Formula & Space group & Functional & Remark & Result \\
\hline
ZrO$_{2}$(110) (polar orthorhombic hafnia type)–Ti(0001) interface & - & ML-r2SCAN+rVV10 & this method failed a lab check & work of separation 2.79 J/m² \\
ScAs(100) [Fm-3m]/Ge(100) [Fd-3m] junction, fit 4 & - & ML-r2SCAN+rVV10 & this method failed a lab check & work of separation 1.12 J/m² \\
orthorhombic Sr$_{4}$N$_{2}$O & Cmcm & ML-r2SCAN & - & bulk modulus 65 GPa \\
tetragonal SnTiPd$_{2}$ & P4/mmm & ML-r2SCAN & - & predicted band gap 0.00 eV \\